compound & symmetry & functional & result \\
\hline
Ra4Ir6O19 & I23 & ML-DFT-r2SCAN & predicted band gap 0.00 eV \\
Zn4AlGaO7 & P6_3/mmc & ML-DFT-r2SCAN & direction-averaged coefficient of linear thermal expansion (CLTE) at 300 K 4.5 ppm/°C \\